Output of a DFT surrogate for known or invented materials

According to ML-r²SCAN, Tl$_4$Ni$_3$Te$_2$Rh$_3$Se$_2$ [C2/m, #12] has a universal elastic anisotropy index of 0.88.
At the ML-r2SCAN+rVV10 level, MgMnH6C16O10 [C2/c] shows a universal elastic anisotropy index of 5.8.